| crystal | symmetry | case | theory | result |
|---|---|---|---|---|
| Ge1 Hg1 Li2 S3 Te1 | Cm | (010) surface | ML-BEEF-vdW, on RPBE's structures | adsorption energy of H by BEEF-vdW 0.7 eV |
| Ge1 Li1 Mn2 | Fm-3m | (110) surface | an ML model of the study of adsorption in HSE06+D4 (starting from r2SCAN's structures) | adsorption energy of H by HSE06+D4 -0.8 eV |
| NaNdS2 | R-3m | (10-11) surface | ML-BEEF-vdW, on RPBE's structures | adsorption energy of HCOO by BEEF-vdW -0.8 eV |
| As6 Cr23 | Fm-3m | (211) surface | ML-DFT-r2SCAN | adsorption energy of H by r2SCAN -1.0 eV |